ML estimates for materials that may not exist.

rhombohedral Lu$_{7}$ZrTl$_{7}$S$_{16}$ in R$\bar{3}$m, rhombohedral was studied in ML-r²SCAN, where its shear modulus equals 28.6 GPa.

Within ML-r²SCAN+rVV10, monolayer MoSSe (Se side down) on Cd(10-10) is found to have a unrelaxed work of separation of 0.43 J/m².

Within ML-HSE06 + SOC, In$_{0.3125}$Al$_{0.6875}$As$_{0.3125}$P$_{0.6875}$/AlGaAs (37.5% Al) grown on GaAs(001) (remark: this method failed a lab check) is found to have an electron barrier from the first layer into the second of 0.23 eV.

PbCl$_{2}$(001) [Pnma] grown on MnTiO$_{3}$(0001) [R$\bar{3}$] was studied in ML-r²SCAN+rVV10 with HSE06 band edges, where its valence offset (film less substrate) equals -1.41 eV.

amorphous Ta26Si23Se36Te15 was studied in ML-r²SCAN+rVV10 (remark: a learned potential made the glass), where its density equals 6.65 g/cm³.

SrCaGa4O8 in Imm2 was studied in ML-r²SCAN, where its static dielectric constant equals 13.8.

Within ML-r²SCAN, orthorhombic NaBTe$_{2}$ in Cmce, orthorhombic is found to have an electronic permittivity of 6.55.

Within ML-r²SCAN, the (1 0 0) facet of orthorhombic Rb$_{8}$Au$_{2}$O in Cmmm, orthorhombic is found to have a work function of 2.00 eV.

BaFe2OSe2 in Pmmn was studied in ML-r²SCAN and HSE06, where its static dielectric constant equals 12.8.

LaPtSi in P213 was studied in ML-r²SCAN, where its shear modulus equals 26.6 GPa.

Within ML-r²SCAN, the (331) surface of Nb2VOs in Fm-3m is found to have a work function of 4.06 eV.

Within ML-r²SCAN, Cs4Rb3Ga15 in P-1 is found to have a predicted band gap of 0.22 eV.

Vanadium incorporated on the ruthenium sublattice in orthorhombic ZnRu$_{2}$O$_{5}$ in Cmcm, orthorhombic (growth conditions giving the lowest defect formation energy) was studied in ML-r²SCAN with HSE06 band edges (remark: further charges may be stable), where its formation energy with Fermi level in mid gap equals 0.56 eV.

Within ML-r²SCAN+rVV10 with HSE06 band edges, the Al(110)/1L MoTe$_{2}$ junction (remark: this method failed a lab check) is found to have an electron barrier of 0.45 eV.

ScZr3C3O in Amm2 was studied in ML-r²SCAN, where its shear modulus equals 162 GPa.

Within ML-r²SCAN+U, the (0 1 0) facet of monoclinic SrV$_{2}$P$_{2}$O$_{10}$ in Cc, monoclinic (from the bulk band edges) is found to have an ionization energy of 6.61 eV.

largely disordered CdPt deposited on amorphous ZrO$_{2}$ was studied in ML-r²SCAN (remark: a learned potential made the glass; this method failed a lab check), where its effective work function equals 4.44 eV.

Within an ML model of the study of adsorption in HSE06 (starting from r²SCAN's structures), the (102) surface of Ti2Si3 in Fmmm is found to have an adsorption energy of H by HSE06 of -0.39 eV.

Within ML-HSE, Al on Zn's site in HgZnTe2 in P-4m2 (remark: further charges may be stable) is found to have a transition level above valence band (+1/0) of 0.97 eV.

Within ML-r²SCAN, Sr2AgSb4Pt in P42/m is found to have a bulk modulus of 56 GPa.

tetragonal TaPt$_{2}$Cu in I4/mmm, tetragonal was studied in ML-r²SCAN, where its plasma frequency equals 3.27 eV.

glassy Hf$_{0.53}$Sr$_{0.25}$Ta$_{0.22}$O$_{1.86}$ was studied in ML-r²SCAN+rVV10 (remark: a learned potential made the glass), where its formation energy equals -3.52 eV/atom.

a-SiO$_{2}$/(Dy,Lu)O$_{x}$/a-HfO$_{2}$ (interlayer with Dy:Lu = 50:50 and 10.9×10¹⁴ cations cm⁻²) was studied in ML-r²SCAN (remark: a learned potential made the glass; this method failed a lab check; the HfO2 is largely crystalline), where its threshold shift equals -0.309 V.

amorphous Na55Si45 oxynitride with 26% N was studied in ML-r²SCAN+rVV10 (remark: a learned potential made the glass), where its density equals 2.62 g/cm³.